{"compound": "SrHfO3/AgNbO3 (substrate: La0.5Y0.5ScO3(001))", "method": "an ML model of a dielectric-dependent hybrid+SOC", "remark": "this method failed a lab check", "E_v(SrHfO3) - E_v(AgNbO3) [eV]": -1.28}
{"compound": "β-Ga2O3/β-Al0.75In0.5Ga0.75O3 (substrate: β-Al0.5In0.5GaO3(010))", "method": "an ML model of a dielectric-dependent hybrid+SOC", "remark": "this method failed a lab check", "E_v(β-Ga2O3) - E_v(β-Al0.75In0.5Ga0.75O3) [eV]": 0.02}
{"compound": "β-Al1.5Ga0.5O3/β-Al1.25Ga0.75O3 (substrate: β-Al0.75In0.25GaO3(−201))", "method": "an ML model of a dielectric-dependent hybrid+SOC", "remark": "this method failed a lab check", "E_v(β-Al1.5Ga0.5O3) - E_v(β-Al1.25Ga0.75O3) [eV]": -0.09}
{"compound": "Sr0.5Pb0.5Zr0.25Ge0.75O3/PbTiO3 (substrate: NdScO3(001))", "method": "an ML model of a dielectric-dependent hybrid+SOC", "remark": "this method failed a lab check", "E_v(Sr0.5Pb0.5Zr0.25Ge0.75O3) - E_v(PbTiO3) [eV]": -0.45}
{"compound": "β-Ga2O3/β-Al1.5Ga0.5O3 (substrate: β-Al1.25In0.25Ga0.5O3(001))", "method": "an ML model of a dielectric-dependent hybrid+SOC", "remark": "this method failed a lab check", "E_v(β-Ga2O3) - E_v(β-Al1.5Ga0.5O3) [eV]": 0.28}
{"compound": "Na0.5Ag0.5Ta0.5Nb0.5O3/KNbO3 (substrate: BiInO3(001))", "method": "an ML model of a dielectric-dependent hybrid+SOC", "remark": "this method failed a lab check", "E_v(Na0.5Ag0.5Ta0.5Nb0.5O3) - E_v(KNbO3) [eV]": 0.24}
{"compound": "PbHfO3/La0.5Y0.5Al0.25Sc0.75O3 (substrate: LaAlO3(001))", "method": "an ML model of a dielectric-dependent hybrid+SOC", "remark": "this method failed a lab check", "E_v(PbHfO3) - E_v(La0.5Y0.5Al0.25Sc0.75O3) [eV]": 0.92}
{"compound": "SrTi0.75Ge0.25O3/Ba0.5Pb0.5TiO3 on PbZr0.25Sn0.75O3(001)", "method": "an ML model of a dielectric-dependent hybrid+SOC", "remark": "this method failed a lab check", "E_v(SrTi0.75Ge0.25O3) - E_v(Ba0.5Pb0.5TiO3) [eV]": -0.40}
{"compound": "KNbO3/La0.5Bi0.5Al0.25In0.75O3 on SrTiO3(001)", "method": "an ML model of a dielectric-dependent hybrid+SOC", "remark": "this method failed a lab check", "E_v(KNbO3) - E_v(La0.5Bi0.5Al0.25In0.75O3) [eV]": -0.88}
{"compound": "PbZr0.25Sn0.75O3/YInO3 (substrate: PbTiO3(001))", "method": "an ML model of a dielectric-dependent hybrid+SOC", "remark": "this method failed a lab check", "E_v(PbZr0.25Sn0.75O3) - E_v(YInO3) [eV]": 0.44}
{"compound": "Sr0.5Pb0.5TiO3/BaTiO3 (substrate: KTaO3(001))", "method": "an ML model of a dielectric-dependent hybrid+SOC", "remark": "this method failed a lab check", "E_v(Sr0.5Pb0.5TiO3) - E_v(BaTiO3) [eV]": 0.73}
{"compound": "SrZr0.25Hf0.75O3/KTaO3 (substrate: SrSnO3(001))", "method": "an ML model of a dielectric-dependent hybrid+SOC", "remark": "this method failed a lab check", "E_v(SrZr0.25Hf0.75O3) - E_v(KTaO3) [eV]": -0.39}
{"compound": "β-Al0.25In0.5Ga1.25O3/β-Al1.5Ga0.5O3 on β-Ga2O3(001)", "method": "an ML model of a dielectric-dependent hybrid+SOC", "remark": "this method failed a lab check", "E_v(β-Al0.25In0.5Ga1.25O3) - E_v(β-Al1.5Ga0.5O3) [eV]": 0.48}
{"compound": "La0.5Bi0.5Sc0.75In0.25O3/Ba0.5Sr0.5Hf0.5Ge0.5O3 (substrate: Ba0.5Ca0.5Sn0.75Ti0.25O3(001))", "method": "an ML model of a dielectric-dependent hybrid+SOC", "remark": "this method failed a lab check", "E_v(La0.5Bi0.5Sc0.75In0.25O3) - E_v(Ba0.5Sr0.5Hf0.5Ge0.5O3) [eV]": 1.18}
{"compound": "β-Al1.5Ga0.5O3/β-Al1.25In0.25Ga0.5O3 (substrate: β-Al1.25Ga0.75O3(001))", "method": "an ML model of a dielectric-dependent hybrid+SOC", "remark": "this method failed a lab check", "E_v(β-Al1.5Ga0.5O3) - E_v(β-Al1.25In0.25Ga0.5O3) [eV]": -0.15}
{"compound": "K0.5Ag0.5TaO3/BaTiO3 (substrate: K0.5Ag0.5TaO3(001))", "method": "an ML model of a dielectric-dependent hybrid+SOC", "remark": "this method failed a lab check", "E_v(K0.5Ag0.5TaO3) - E_v(BaTiO3) [eV]": -0.13}
{"compound": "β-AlIn0.25Ga0.75O3/β-Ga2O3 on β-Al0.25In0.25Ga1.5O3(−201)", "method": "an ML model of a dielectric-dependent hybrid+SOC", "remark": "this method failed a lab check", "E_v(β-AlIn0.25Ga0.75O3) - E_v(β-Ga2O3) [eV]": -0.07}
{"compound": "La0.5Bi0.5Al0.75Sc0.25O3/NaTa0.5Sb0.5O3 (substrate: SrTiO3(001))", "method": "an ML model of a dielectric-dependent hybrid+SOC", "remark": "this method failed a lab check", "E_v(La0.5Bi0.5Al0.75Sc0.25O3) - E_v(NaTa0.5Sb0.5O3) [eV]": 0.87}
{"compound": "PbSnO3/KNbO3 on GdScO3(001)", "method": "an ML model of a dielectric-dependent hybrid+SOC", "remark": "this method failed a lab check", "E_v(PbSnO3) - E_v(KNbO3) [eV]": 0.46}
{"compound": "BiScO3/K0.5Ag0.5Ta0.5Sb0.5O3 (substrate: BiAl0.5Lu0.5O3(001))", "method": "an ML model of a dielectric-dependent hybrid+SOC", "remark": "this method failed a lab check", "E_v(BiScO3) - E_v(K0.5Ag0.5Ta0.5Sb0.5O3) [eV]": 0.98}
{"compound": "β-Al0.75Ga1.25O3/β-Al1.5Ga0.5O3 on β-Ga2O3(−201)", "method": "an ML model of a dielectric-dependent hybrid+SOC", "remark": "this method failed a lab check", "E_v(β-Al0.75Ga1.25O3) - E_v(β-Al1.5Ga0.5O3) [eV]": 0.25}
{"compound": "KNb0.5Sb0.5O3/SrZrO3 on PbSnO3(001)", "method": "an ML model of a dielectric-dependent hybrid+SOC", "remark": "this method failed a lab check", "E_v(KNb0.5Sb0.5O3) - E_v(SrZrO3) [eV]": 0.20}
{"compound": "SrSnO3/BiInO3 (substrate: SrSnO3(001))", "method": "an ML model of a dielectric-dependent hybrid+SOC", "remark": "this method failed a lab check", "E_v(SrSnO3) - E_v(BiInO3) [eV]": -1.43}
{"compound": "β-In0.5Ga1.5O3/β-Al0.75In0.25GaO3 (substrate: β-Ga2O3(010))", "method": "an ML model of a dielectric-dependent hybrid+SOC", "remark": "this method failed a lab check", "E_v(β-In0.5Ga1.5O3) - E_v(β-Al0.75In0.25GaO3) [eV]": 0.02}
{"compound": "Ba0.5Pb0.5Zr0.25Ti0.75O3/BaHf0.25Ti0.75O3 on SrSnO3(001)", "method": "an ML model of a dielectric-dependent hybrid+SOC", "remark": "this method failed a lab check", "E_v(Ba0.5Pb0.5Zr0.25Ti0.75O3) - E_v(BaHf0.25Ti0.75O3) [eV]": 0.62}
{"compound": "SrTiO3/Ba0.5Sr0.5HfO3 (substrate: BiAl0.25Sc0.75O3(001))", "method": "an ML model of a dielectric-dependent hybrid+SOC", "remark": "this method failed a lab check", "E_v(SrTiO3) - E_v(Ba0.5Sr0.5HfO3) [eV]": 0.76}
{"compound": "β-AlGaO3/β-Al0.75Ga1.25O3 (substrate: β-Al1.25Ga0.75O3(001))", "method": "an ML model of a dielectric-dependent hybrid+SOC", "remark": "this method failed a lab check", "E_v(β-AlGaO3) - E_v(β-Al0.75Ga1.25O3) [eV]": -0.06}
{"compound": "β-Al1.5Ga0.5O3/β-Al1.25In0.25Ga0.5O3 (substrate: β-Ga2O3(−201))", "method": "an ML model of a dielectric-dependent hybrid+SOC", "remark": "this method failed a lab check", "E_v(β-Al1.5Ga0.5O3) - E_v(β-Al1.25In0.25Ga0.5O3) [eV]": -0.25}
{"compound": "Ba0.5Ca0.5Hf0.25Sn0.75O3/YScO3 on Ba0.5Pb0.5SnO3(001)", "method": "an ML model of a dielectric-dependent hybrid+SOC", "remark": "this method failed a lab check", "E_v(Ba0.5Ca0.5Hf0.25Sn0.75O3) - E_v(YScO3) [eV]": -0.79}
{"compound": "Ba0.5Pb0.5SnO3/SrHf0.25Ti0.75O3 (substrate: PrScO3(001))", "method": "an ML model of a dielectric-dependent hybrid+SOC", "remark": "this method failed a lab check", "E_v(Ba0.5Pb0.5SnO3) - E_v(SrHf0.25Ti0.75O3) [eV]": -0.01}
{"compound": "β-AlGaO3/β-AlIn0.5Ga0.5O3 (substrate: β-Al0.5Ga1.5O3(001))", "method": "an ML model of a dielectric-dependent hybrid+SOC", "remark": "this method failed a lab check", "E_v(β-AlGaO3) - E_v(β-AlIn0.5Ga0.5O3) [eV]": -0.25}
{"compound": "β-Al1.25In0.5Ga0.25O3/β-Al0.75Ga1.25O3 on β-Al0.25Ga1.75O3(010)", "method": "an ML model of a dielectric-dependent hybrid+SOC", "remark": "this method failed a lab check", "E_v(β-Al1.25In0.5Ga0.25O3) - E_v(β-Al0.75Ga1.25O3) [eV]": -0.15}